Machine-learning estimates, not calculations

With ML-estimated HSE, we obtain for a S–Sb defect pair (S_O–Sb_Zr) in monoclinic ZrO2 a binding energy (positive if they attract) (Fermi level at mid-gap) of 0.57 eV.

With ML-predicted HSE, we obtain for a Cl–K defect pair (Cl_O–K_i) in sapphire (Al2O3) a binding energy (positive if they attract) (Fermi level at the conduction band's bottom) of 0.65 eV.

With ML-predicted HSE, we obtain for a La–Sc defect pair (La_C–Sc_Si) in 4H-SiC [P63mc, No. 186] a binding energy (positive if they attract) (La_C(0) + Sc_Si(-1) → La_C–Sc_Si(-1)) of 0.82 eV.

With estimated HSE, we obtain for a Ga–P defect pair (Ga_Hf–P_Zr) in ordered Hf0.5Zr0.5O2 [Pc, No. 7] (ordered alloy phase) a binding energy (positive if they attract) (between neutral defects) of 4.39 eV.

With ML-estimated HSE, we obtain for O on N's site next to Ta on Si's site in β-Si3N4 [P63/m] a binding energy (positive if they attract) (Fermi level at the valence band's top) of -0.44 eV.

With surrogate HSE, we obtain for As on Si's site next to interstitial Fe in diamond cubic Si [Fd-3m] a binding energy (positive if they attract) (As_Si(+1) + Fe_i(+1) → As_Si–Fe_i(+2)) of -0.45 eV.

With ML-predicted HSE, we obtain for a Li–N defect pair (Li_Al–N_i) in zinc-blende AlAs [F-43m, No. 216] a binding energy (positive if they attract) (between neutral defects) of 1.31 eV.

Calculations on a Hf–Li defect pair (Hf_O–Li_i) in ferroelectric orthorhombic HfO2 with ML-estimated HSE yield a binding energy (positive if they attract) (Hf_O(+4) + Li_i(+1) → Hf_O–Li_i(+5)) of -0.24 eV.